ML estimates for real and hypothetical materials (not simulated directly)

amorphous B93W7 oxide / ML-r2SCAN+rVV10 (remark: a learned potential made the glass) / dens. 2.41 g/cm^3
amorphous In46B37Te17 oxide / ML-r2SCAN+rVV10 (remark: a learned potential made the glass) / dens. 5.23 g/cm^3
non-crystalline Te49Se33Si11Al7 / ML-r2SCAN+rVV10 (remark: a learned potential made the glass) / dens. 4.69 g/cm^3
a-Co36P28Fe25Nb11 / ML-r2SCAN (remark: a learned potential made the glass) / dens. 7.49 g/cm^3
amorphous W66Si23Zr11 / ML-r2SCAN (remark: a learned potential made the glass) / dens. 14.24 g/cm^3
amorphous Hf60Ti21Zr13Te6 oxide / ML-r2SCAN+rVV10 (remark: a learned potential made the glass) / dens. 7.63 g/cm^3
a-Nb43Ga35Si15Zr7 / ML-r2SCAN (remark: a learned potential made the glass) / dens. 7.16 g/cm^3
non-crystalline SiO2-ZrO2-BaO (24 mol% ZrO2 and 21 mol% BaO, balance SiO2) / ML-r2SCAN+rVV10 (remark: a learned potential made the glass) / dens. 3.79 g/cm^3
non-crystalline Si0.8Mg0.2O1.1N0.47 / ML-r2SCAN+rVV10 (remark: a learned potential made the glass) / dens. 2.68 g/cm^3
amorphous Si55Al30Hf15 oxide / ML-r2SCAN+rVV10 (remark: a learned potential made the glass) / dens. 3.46 g/cm^3
non-crystalline Si0.59Sr0.24B0.17O0.62N0.7 / ML-r2SCAN+rVV10 (remark: a learned potential made the glass) / dens. 3.14 g/cm^3
non-crystalline HfO2-ZnO-Sc2O3 (31.1 mol% ZnO and 3.6 mol% Sc2O3, balance HfO2) / ML-r2SCAN+rVV10 (remark: a learned potential made the glass) / dens. 8.31 g/cm^3
amorphous Ge20As6Se74 / ML-r2SCAN+rVV10 (remark: a learned potential made the glass) / dens. 4.16 g/cm^3
non-crystalline Ta2O5-SiO2-SrO (35.1 mol% Ta2O5 and 18.9 mol% SrO, balance SiO2) / ML-r2SCAN+rVV10 (remark: a learned potential made the glass) / dens. 5.56 g/cm^3
non-crystalline Y2O3-SiO2-CaO (34.2 mol% Y2O3 and 8.1 mol% CaO, balance SiO2) / ML-r2SCAN+rVV10 (remark: a learned potential made the glass) / dens. 4.01 g/cm^3
non-crystalline Si54Sb26Ge20 / ML-r2SCAN+rVV10 (remark: a learned potential made the glass) / dens. 4.48 g/cm^3